Estimated by a model fitted to DFT

Compound  Symmetry  System  Functional  Remark  Result
3C-SiC  No. 216  defect pair of a vanadium interstitial defect and a Pt-for-C substitution  estimated HSE06  shallow levels aren't counted  transition level ε(+3/+2) measured from the VBM 0.35 eV
monoclinic HfO2  No. 14  interstitial As diffusion, q = +5  ML-predicted r2SCAN  -  migration barrier 2.81 eV